Estimates for ideal, clean interfaces

P-31c Ti3O(0001) on P-3m1 MgBe2N2(0001) by ML-estimated r²SCAN+rVV10 (remark: this method failed a lab check: work of separation) → W_sep 2.89 J/m²
Pt(001) on MgTiO3(10−14) (ilmenite structure) by ML-estimated r²SCAN+rVV10 (remark: this method failed a lab check: a work of adhesion's change between two substrates) → W_sep 1.19 J/m²
tetragonal NbTe₄(100) on top of bct In(001) by ML-estimated r²SCAN+rVV10 → W_sep 0.69 J/m²
Pm-3m TaIr3(100) on F-43m CdSe(100) by ML-estimated r²SCAN+rVV10 (remark: this method failed a lab check: work of separation) → W_sep 2.71 J/m²
trigonal Ni₂In₃(0001) on top of tetragonal Ti₅Te₄(100) by ML-estimated r²SCAN+rVV10 → W_sep 1.05 J/m²
Cmcm CrB(111) on Fm-3m ThN(111) by ML-estimated r²SCAN+rVV10 → W_sep 3.87 J/m²
hexagonal BaAgSb(0001) on top of rhombohedral IrF₃(0001) by ML-estimated r²SCAN+rVV10 → W_sep 2.34 J/m²
tetragonal VNi₃(101) on top of cubic InAs(110) by ML-estimated r²SCAN+rVV10 (remark: this method failed a lab check: work of separation) → W_sep 3.13 J/m²
face-centered cubic Pd(100) on top of orthorhombic CaZrO₃(010) by ML-estimated r²SCAN+rVV10 (remark: this method failed a lab check: work of separation) → W_sep 1.63 J/m²
bcc Cs(100) on top of α-Ti₃SiC₂(101̄2) by ML-estimated r²SCAN+rVV10 → W_sep 0.92 J/m²
body-centered cubic Li(100) on top of cubic MgS(100) by ML-estimated r²SCAN+rVV10 (remark: this method failed a lab check: work of separation) → W_sep 0.58 J/m²
tetragonal ZnGa₂Te₄(100) on top of rhombohedral CuRhO₂(101̄1) by ML-estimated r²SCAN+rVV10 → W_sep 1.39 J/m²
cubic ScPt₃(110) on top of tetragonal Cu₂HgGeS₄(001) by ML-estimated r²SCAN+rVV10 (remark: this method failed a lab check: work of separation) → W_sep 1.98 J/m²
hexagonal Zr₅Si₃(101̄0) on top of cubic RbHgF₃(110) by ML-estimated r²SCAN+rVV10 (remark: this method failed a lab check: work of separation) → W_sep 4.34 J/m²
tetragonal CuAu(001) on top of face-centered cubic Pb(100) by ML-estimated r²SCAN+rVV10 → W_sep 2.05 J/m²
Fm-3m GdSb(100) on P63/mmc Tc(0001) by ML-estimated r²SCAN+rVV10 → W_sep 2.8 J/m²
tetragonal Fe₂B(001) on top of orthorhombic Ag₂BaSnS₄(001) by ML-estimated r²SCAN+rVV10 (remark: this method failed a lab check: work of separation) → W_sep 2.08 J/m²
orthorhombic FeSe₂(010) on top of trigonal AlPO₄(101̄0) by ML-estimated r²SCAN+rVV10 → W_sep 0.69 J/m²
bct In(110) on top of cubic ZnTe(110) by ML-estimated r²SCAN+rVV10 (remark: this method failed a lab check: work of separation) → W_sep 0.48 J/m²
Chevrel-phase Mo₃Te₄(011̄2) on top of FeSi-type PdGa(110) by ML-estimated r²SCAN+rVV10 → W_sep 1.19 J/m²
trigonal Ag₂BaS₂(0001) on top of cubic CeO₂(111) by ML-estimated r²SCAN+rVV10 → W_sep 0.63 J/m²
cubic ZrRh₃(110) on top of orthorhombic LaRh(010) by ML-estimated r²SCAN+rVV10 → W_sep 3.32 J/m²
trigonal CaCd₂P₂(0001) on top of trigonal SrMg₂Bi₂(0001) by ML-estimated r²SCAN+rVV10 → W_sep 0.99 J/m²
trigonal Tm₂O₂S(0001) on top of t-ZrO₂(101) by ML-estimated r²SCAN+rVV10 → W_sep 2.57 J/m²
rutile-type RuO₂(110) on top of hexagonal LaZn₅(101̄0) by ML-estimated r²SCAN+rVV10 → W_sep 3.33 J/m²
cubic V₃Ge(110) on top of CrSi2-type NbGe₂(101̄0) by ML-estimated r²SCAN+rVV10 → W_sep 4.98 J/m²
hexagonal close-packed Os(101̄0) on top of TiSi₂(021) [Cmcm] by ML-estimated r²SCAN+rVV10 → W_sep 4.5 J/m²
tetragonal CuAu(001) on top of rhombohedral As(0001) by ML-estimated r²SCAN+rVV10 → W_sep 1.67 J/m²
cubic CaF₂(111) on top of β-Li₃Sb(100) by ML-estimated r²SCAN+rVV10 → W_sep 0.65 J/m²
Pm-3m KTaO3(110) on R-3m NaInS2(10-14) by ML-estimated r²SCAN+rVV10 → W_sep 0.6 J/m²
trigonal Ta₂C(0001) on top of tetragonal BaAl₂Te₄(100) by ML-estimated r²SCAN+rVV10 (remark: this method failed a lab check: work of separation) → W_sep 2.02 J/m²
tetragonal MoSi₂(110) on top of cubic PbTe(111) by ML-estimated r²SCAN+rVV10 (remark: this method failed a lab check: work of separation) → W_sep 1.13 J/m²